Estimated by a model fitted to DFT

Formula; Symmetry; Case; Method; Migration barrier [eV]
hexagonal SiC; P63mc, #186; diffusion of interstitial Y, 4H, triply positive; ML-predicted r²SCAN; 2.52